Formula & Symmetry & System & Theory & Activation energy for migration [eV] \\
\hline
N2 O6 W1 & P2$_1$/c & migration of the tungsten vacancy, ion charge: 2, path: the easiest & ML-HSE06 on a learned potential's paths & 2.16 \\
AlSP2 & P4/mmm & P migration by the vacancy mechanism, path: the easiest & ML-r2SCAN on a learned potential's paths & 0.92 \\
Se3 Y2 & P6$_1$ & selenium interstitial migration, path: the easiest & ML-HSE06 on a learned potential's paths & 0.44 \\
Ce2 La1 O9 Sb3 & Cc & antimony interstitial migration, ion charge: 2, path: the easiest & ML-HSE06 on a learned potential's paths & 0.73 \\
ordered ZrGe$_{0.5}$Si$_{0.5}$ & P2$_1$/m & migration of the germanium vacancy, path: the easiest & ML-r2SCAN on a learned potential's paths & 0.91 \\
Na2MnCo3O6 & P-43m & O migration by the interstitial mechanism, path: the easiest & ML-r2SCAN+U on a learned potential's paths & 0.96 \\
La1 O6 Y3 & Ia-3 & lanthanum interstitial migration, ion charge: 3, path: the easiest & ML-r2SCAN on a learned potential's paths & 1.04 \\
La1 S6 Sc1 Zr2 & C2/m & migration of the sulfur vacancy, ion charge: -2, path: the easiest & ML-HSE06 on a learned potential's paths & 1.52 \\
Ca2 In2 Ir1 Nb3 O12 & I2$_1$3 & migration of the calcium vacancy, ion charge: 2, path: the easiest & ML-HSE06 on a learned potential's paths & 1.56 \\
Cd1 Te1 & F-43m & migration of the cadmium vacancy, path: the easiest & ML-r2SCAN+rVV10 on a learned potential's paths & 0.90 \\
La2NiO4 & Cmce & Ni migration by the vacancy mechanism, charge: 2, path: the easiest & ML-HSE06 on a learned potential's paths & 3.97 \\
wolframite NiWO$_4$ & - & migration of the oxygen vacancy, ion charge: -2, path: the easiest & ML-HSE06 on a learned potential's paths & 1.34 \\
Cu2 Ti1 & Cmcm & migration of the copper vacancy, path: the easiest & ML-r2SCAN on a learned potential's paths & 0.70 \\
Al2 Co3 W1 & P4/mmm & cobalt interstitial migration, path: the easiest & ML-r2SCAN on a learned potential's paths & 0.40 \\
B3 Ca5 Cl1 O9 & Cm & migration of the calcium vacancy, ion charge: 2, path: the easiest & ML-r2SCAN on a learned potential's paths & 0.91 \\
NdB & R-3m & B migration by the interstitial mechanism, path: the easiest & ML-r2SCAN on a learned potential's paths & 0.78 \\
stannite-type Cu$_2$CoSnS$_4$ & - & copper interstitial migration, ion charge: 1, path: the easiest & ML-HSE06 on a learned potential's paths & 0.20 \\
Ca3 Ge2 N2 & P2$_1$/m & nitrogen interstitial migration, path: the easiest & ML-r2SCAN on a learned potential's paths & 1.01 \\
Hg1 P2 Sr2 & I4/mmm & mercury interstitial migration, ion charge: 2, path: the easiest & ML-r2SCAN on a learned potential's paths & 0.39 \\
Tl3TaSe4 & I-43m & Se migration by the interstitial mechanism, path: the easiest & ML-r2SCAN+rVV10 on a learned potential's paths & 0.33 \\
C1 Mg1 Mn1 Y2 & P4/mmm & carbon interstitial migration, path: the easiest & ML-r2SCAN on a learned potential's paths & 1.09 \\
Ag1 La2 O11 Sb3 & Pn-3 & migration of the silver vacancy, ion charge: 3, path: the easiest & ML-r2SCAN on a learned potential's paths & 1.24 \\
N3 Ti2 Zr1 & Fddd & nitrogen interstitial migration, path: the easiest & ML-r2SCAN on a learned potential's paths & 1.15 \\
Lu1 Mo1 O3 & Pnma & migration of the oxygen vacancy, ion charge: -2, path: the easiest & ML-r2SCAN on a learned potential's paths & 0.71 \\